amorphous Si63Ge20Ti11K6 oxide / ML-r²SCAN with HSE06's shift (remark: a learned potential made the glass; this method failed a lab check) / estimated Eg (Tauc) 5.06 eV